Estimated by a model fitted to DFT

Within ML-predicted hybrid DFT (HSE06), a vacancy–beryllium defect pair (Va_{Hf}–Be_{i}) in baddeleyite-type hafnia (remark: shallow levels aren't counted) is found to have a transition level above valence band (+1/0) of 1.32 eV.
A beryllium–potassium defect pair (Be_{C}–K_{i}) in 3C-silicon carbide was studied in ML-predicted hybrid DFT (HSE06) (remark: shallow levels aren't counted), where its transition level above valence band (0/-1) equals 0.95 eV.